Estimates for ideal, clean interfaces

Compound & Method & Remark & W_sep [J/m^2] \\
\hline
PmPo(100) on an Y3TaO7(010) substrate & ML-estimated r²SCAN+rVV10 & this method failed a lab check: work of separation & 1.02 \\
Y3Ge5(010) on a TiRe(110) substrate & ML-estimated r²SCAN+rVV10 & - & 3.26 \\
Fddd TiSi2(111) on P63/mmc Pt2B(0001) & ML-estimated r²SCAN+rVV10 & - & 3.26 \\
Pd2B(110) on a Cu2ZnSiS4(010) substrate & ML-estimated r²SCAN+rVV10 & this method failed a lab check: work of separation & 0.99 \\
R-3m Bi3Se4(0001) on R-3 BiI3(01-12) & ML-estimated r²SCAN+rVV10 & this method failed a lab check: work of separation & 0.2 \\
NiMnSb(100) on an AlP(110) substrate & ML-estimated r²SCAN+rVV10 & this method failed a lab check: work of separation & 1.75 \\
W5Si3(100) on a fcc Co(100) substrate & ML-estimated r²SCAN+rVV10 & - & 3.28 \\
TaN(11-20) [P-62m] on a SrS2(001) substrate & ML-estimated r²SCAN+rVV10 & this method failed a lab check: work of separation & 0.51 \\